Estimated by a model fitted to DFT

- Th(111) on a Lu(10-11) substrate: ML-estimated r2SCAN+rVV10 work of separation W_sep 2.57 J/m^2
- Cs2O(10-14) on a Ba2CaWO6(110) substrate: ML-estimated r2SCAN+rVV10 work of separation W_sep 1.62 J/m^2
- TmTl(110) on a Ti6O(0001) substrate: ML-estimated r2SCAN+rVV10 work of separation W_sep 2.99 J/m^2
- FeSn(10-10) on a La2Si2O7(001) substrate: ML-estimated r2SCAN+rVV10 (remark: this method failed a lab check: work of separation) work of separation W_sep 1.06 J/m^2